Within ML-r²SCAN, C10H6N2S3 (space group P21) is found to have a phonon contribution to the Helmholtz free energy (T = 50 K) of 179.2 meV atom⁻¹.